Machine-learning estimates, not calculations

[ML-predicted HSE06] polar orthorhombic HfO2, W atom occupying a Hf site beside substitutional La on the Hf sublattice (remark: shallow levels aren't counted): 0/-1 level, VBM-referenced = 3.69 eV